cubic NaF(100)/trigonal CaMg2Bi2(10-11) by ML-r²SCAN+rVV10 -> dipole-induced potential shift at the interface -1.89 eV